Estimated by a model fitted to DFT

1. m-hafnium oxide, substitutional Se impurity at the O site paired with a substitutional Al impurity at the Hf site (Se$_{\mathrm{O}}$–Al$_{\mathrm{Hf}}$): estimated HSE06 (remark: shallow levels aren't counted) transition level above valence band (+7/+5) 0.54 eV